README: all listed values are machine-learned estimates of what the stated method would give and should not be cited as calculations or measurements. Some random noise has been added.

For the pair binding energy of the nearest-neighbour configuration of a single B interstitial and Be occupying one Si site in SiGe, ordered as zinc blende (the real alloy is random) (remark: all defects neutral), ML-estimated HSE06 yields about 2.13 eV.
Note that the ML-estimated HSE06 neutral-state binding energy for a single F interstitial immediately neighbouring Ru at a site normally held by Si in SiGe, ordered as zinc blende (the real alloy is random) is about 1.0 eV.
The ML-estimated HSE06 data give the interstitial binding energy (relative to the existing neutral cluster and a distant neutral interstitial, positive if bound) for Si (Fd-3m) containing Zn at an interstitial site attached to a vacancy with one P on neighbouring lattice sites as about 5.3 eV.
Result for the Nb interstitial directly beside substitutional Ta on the Ge site in SiGe, ordered as zinc blende (the real alloy is random), ML-estimated HSE06 level, binding energy (cost of moving the two defects far apart, all species neutral): 1.3 eV.
The ML-estimated HSE06 pair dissociation energy (energy needed to split the neutral pair into isolated neutral defects) for the first-neighbour pair formed by W at an interstitial site and vanadium at a site normally held by Si in silicon is about 2.54 eV.
Going by ML-estimated HSE06, the interstitial-to-cluster binding energy for the complex formed when the Ta_i defect joins a complex of one vacancy and four Sb on adjoining lattice sites in germanium (remark: all defects neutral) should be 1.6 eV.
Within ML-estimated HSE06, the pairing energy (isolated neutral defects minus neutral pair, positive if bound) for a complex of the Se-on-Ge substitution and As on the Ge sublattice at nearest-neighbour separation in germanium comes to 0.8 eV.
The ML-estimated HSE06 result for the neutral complex binding energy of the S_Ge substitutional defect immediately neighbouring one Co atom in an interstitial position in SiGe, ordered as zinc blende (the real alloy is random) is 1.6 eV.
For the first-neighbour pair formed by an interstitial W atom and substitutional C in germanium, the pairing energy (isolated neutral defects minus neutral pair, positive if bound) at the ML-estimated HSE06 level of theory is 1.76 eV.
